Approximate values from a learned model for real and hypothetical materials (not calculations)

When the (011) surface of YSbSe4 (space group Pc) (from the bulk band edges) is calculated with ML-r2SCAN+rVV10, the valence band maximum below the vacuum level is 5.54 eV.
We ran ML-HSE06 on the (10-12) facet of hexagonal Mo3Te2Se4 (space group P-6m2) (from the bulk band edges) and found that its valence band maximum below the vacuum level is 5.18 eV.
When the (110) facet of orthorhombic Sr3AlP3 (strontium aluminum phosphide) (space group Cmce) (from the bulk band edges) is calculated with ML-r2SCAN+rVV10, the valence band maximum below the vacuum level is 3.31 eV.
We ran ML-r²SCAN on the (102) facet of tetragonal MgCaSbF (space group P4/nmm) (from the bulk band edges) and found that its valence band maximum below the vacuum level is 4.03 eV.
When the (11-20) facet of rhombohedral Mg2ZnO3 (magnesium zinc oxide) (space group R3m) (from the bulk band edges) is calculated with ML-HSE06, the valence band maximum below the vacuum level is 6.44 eV.
We ran ML-HSE06 on the (10-110) facet of rhombohedral ordered Sr0.8Ca0.2S (space group R-3m) (from the bulk band edges) and found that its valence band maximum below the vacuum level is 5.21 eV.
When the (001) facet of triclinic V2CuAg2RaO8 (space group P-1) (from the bulk band edges) is calculated with ML-r²SCAN, the valence band maximum below the vacuum level is 5.41 eV.
When the (101) facet of orthorhombic Tl2MoSe4 (thallium molybdenum selenide) (space group Pnma) (from the bulk band edges) is calculated with ML-r²SCAN, the valence band maximum below the vacuum level is 5.37 eV.
When the (110) facet of triclinic C16H22STi (space group P-1) (from the bulk band edges) is calculated with ML-HSE06, the valence band maximum below the vacuum level is 5.17 eV.
We ran ML-r2SCAN+rVV10 on the (001) facet of triclinic C7H14Ir2N4As2 (space group P-1) (from the bulk band edges) and found that its valence band maximum below the vacuum level is 4.16 eV.
When the (01-2) facet of triclinic MnCrV4O12 (manganese chromium vanadium oxide) (space group P1) (from the bulk band edges) is calculated with ML-HSE06, the valence band maximum below the vacuum level is 7.28 eV.
When the (110) facet of cubic TlNbF6 (thallium niobium fluoride) (space group Fm-3m) (from the bulk band edges) is calculated with ML-r²SCAN, the valence band maximum below the vacuum level is 8.55 eV.
We ran ML-HSE06 on the (110) facet of orthorhombic NbBa2O3N (space group Cmcm) (from the bulk band edges) and found that its valence band maximum below the vacuum level is 4.15 eV.
When the (010) facet of orthorhombic BaTa8O14 (barium tantalum oxide) (space group Pbam) (from the bulk band edges) is calculated with ML-r²SCAN, the valence band maximum below the vacuum level is 5.53 eV.
We ran ML-HSE06 on the (001) facet of orthorhombic MoMnTeO6 (space group P21212) (from the bulk band edges) and found that its valence band maximum below the vacuum level is 7.98 eV.
We ran ML-HSE06 on the (320) surface of AgAlS2 (space group Pna21) (from the bulk band edges) and found that its valence band maximum below the vacuum level is 6.97 eV.